Machine-learning estimates, not calculations

Cmcm ZrTe5(010) on I4/mmm Ba2ZnN2(101); surrogate r²SCAN+rVV10 (remark: this method failed a lab check: work of separation); interfacial work of separation 0.6 J m⁻²
Sr(0001) [P63/mmc]/Ag3Sn(001) [Pmmn] junction; surrogate r²SCAN+rVV10; interfacial work of separation 1.6 J m⁻²
ScPt(111) [Pm-3m]/Ag2BaSnS4(010) [I222] junction; surrogate r²SCAN+rVV10 (remark: this method failed a lab check: work of separation); interfacial work of separation 1.7 J m⁻²
Nb3Ge(100) [Pm-3n]/Cs(110) [Im-3m] junction; surrogate r²SCAN+rVV10; interfacial work of separation 0.9 J m⁻²
SrCaSi(001) [Pnma]/ScAlN2(010) [Pmc21] [wurtzite (10-10)] junction; surrogate r²SCAN+rVV10; interfacial work of separation 1.3 J m⁻²
CuAu(101) [P4/mmm]/BiO2(100) [C2/c] junction; surrogate r²SCAN+rVV10 (remark: this method failed a lab check: work of separation); interfacial work of separation 0.7 J m⁻²
SrMg2Bi2(0001) [P-3m1]/Cs2Se3(110) [Cmc21] junction; surrogate r²SCAN+rVV10; interfacial work of separation 0.4 J m⁻²
CoGa(110) [Pm-3m]/Cd(10-11) [P63/mmc] junction; surrogate r²SCAN+rVV10; interfacial work of separation 2.1 J m⁻²